These calculated values have been blurred a little, so none is exact.

The approximate HSE06 value of the binding energy (positive if they attract) (Be_Ga(-1) + Zr_Ga(+1) → Be_Ga–Zr_Ga(0)) for the Zr-Be pair (Zr_Ga–Be_Ga) in monoclinic Ga₂O₃ is 0.79 eV.
For Cr migration by the vacancy mechanism in Ni (Fm-3m, fcc, on Ni's site, paired with a vacancy of Ni), approximate r2SCAN gives the activation energy of diffusion as about 2.3 eV.
Note that the approximate r2SCAN+rVV10 with HSE06 band edges conduction offset (film less substrate) for a Fd3̄m La₂Zr₂O₇(110)/Cmcm La₃TaO₇(001) stack is 0.2 eV.
Estimated unrelaxed work of separation for monolayer WSe₂ supported on 1T-TaSe₂ (approximate r2SCAN+rVV10): about 0.03 J/m².
The approximate r2SCAN binding energy (positive if they attract) (O_As(+1) + Te_As(+1) → O_As–Te_As(+2)) for the Te-O pair (Te_As–O_As) in zinc-blende GaAs is about -0.2 eV.
Note that the approximate HSE06 migration barrier (within the (0 0 1) plane) for diffusion of the S_N-V_N complex in wurtzite AlN (No. 186, 2+ charge state) (remark: The guest and the vacancy have formal charges of one sign, so they may repel, and be kept together only by the definition) is about 5.16 eV.
In this work, the segregation energy (from the interior of GaN) for F as an interstitial at the interface of In0.25Ga0.75N on GaN(0001) (2.85×10¹⁴ per cm²) at the approximate HSE06 level is about -0.68 eV.
Using approximate r2SCAN, we find that the unrelaxed work of separation for Hf₃Sb/a-HfO₂ (remark: a learned potential made the glass) is 2.6 J/m².
